TiN(100)–ML SnS interface
functional: ML-r²SCAN+rVV10 with HSE06 band edges
remark: this method failed a lab check
electron barrier: 0.27 eV

amorphous Al0.4Ge0.29Te0.31
functional: ML-r2SCAN
remark: a learned potential made the glass
static dielectric constant: 16.3

Pt4Ge (P4/nmm)
functional: ML-r2SCAN
formation energy: -0.21 eV/atom

Ag4Ni4Co (C2/m)
functional: ML-r2SCAN
bulk modulus: 141 GPa